Estimates, from a fitted model

compound | ML-estimated bandgap [eV]
AgIn1.9Ga0.1AsTe2, 0.63
monoclinic MoSBr2 (#12), 1.3
In0.8Ga0.2Sb, 0.24
Ga0.62Cu0.635Ge0.375S1.4O0.6, 2.5
Bi2S0.05W0.95O10Te2, 3.2
Ar0.92Nd0.08, 9.1
RbSn2P2.91As0.09, 1.3
YbHO2, 4.6
SnSmRbSe4, 1.9
Ag2.1Cu0.9PS4, 2.4
SrLi2GeSe4, 2.5
CoRb2Cl2I2, 3.0
tetragonal Rb4AgSe3 (#123), 2.4
Ge3As2, 0.78
Ge4P4Ru, 1.5
K3TbI3Br3, 4.0
DyCsSiSe4, 2.7
La3GaSe6 (Cmc21), 1.9
Ba2Li3GeSbO8, 4.4
PdCuZrS3, 0.9
Zn0.91Ca0.09O, 3.3
Sn7YbO12, 2.3
K2Hg3Ge1.94Sn0.06S8, 2.7
Sn2SbS1.61Se0.39I3, 1.6
Bi1.7As0.3Se3, 0.56
V3Rb3B2H2O13, 3.0
La2GeTeO4, 2.3
MgK6Te4, 2.7
Cr1.188Fe0.792Se3, 0.34
Cd4As2Te3, 0.8
tetragonal In2Cr2Sr3Se2O5 (#139), 1.1
Cd0.9Zr0.1Br2, 4.0